Estimated by a model fitted to DFT

With ML-predicted r²SCAN+rVV10, we obtain for Cmcm BaPd(111) on P-3m1 CaMg2N2(0001) (remark: this method failed a lab check: work of separation) a work of separation of 0.8 J/m².